Learned estimates of DFT results for possibly hypothetical materials.

ML-HSE06 on a learned potential's paths run on GaP₄ [P2₁/c], migration of the Ga vacancy, ion charge: 2, path: the easiest finished: E_mig = 1.35 eV
ML-r2SCAN on a learned potential's paths run on La₂CdGeAs₂P₁₀ [I4mm], Cdᵢ migration, ion charge: 2, path: the easiest finished: E_mig = 0.47 eV
ML-HSE06 on a learned potential's paths run on strontium orthogermanate (Sr₂GeO₄) [P2₁/c], migration of the Sr vacancy, ion charge: 2, path: the easiest finished: E_mig = 1.64 eV
ML-r2SCAN on a learned potential's paths run on Ni2B [I4/mcm], Ni migration by the vacancy mechanism, path: the easiest finished: E_mig = 1.23 eV
ML-HSE06 on a learned potential's paths run on UCu₂O₂ [I4₁/amd], migration of the Cu vacancy, ion charge: 1, path: the easiest finished: E_mig = 0.56 eV
ML-r2SCAN on a learned potential's paths run on CuSrS₂ [P4̄m2], migration of the Cu vacancy, ion charge: 1, path: the easiest finished: E_mig = 0.74 eV
ML-r2SCAN on a learned potential's paths run on CrFe [Cmme], Feᵢ migration, path: the easiest finished: E_mig = 0.47 eV
ML-r2SCAN on a learned potential's paths run on Bi₂SnB₂ [Immm], Bᵢ migration, path: the easiest finished: E_mig = 0.66 eV